Estimates from a network trained on simulations for possibly hypothetical materials.

Ni3MnLaB in #191 was studied in ML-DFT (r2SCAN), where its elastic constant (C12) equals 95 GPa.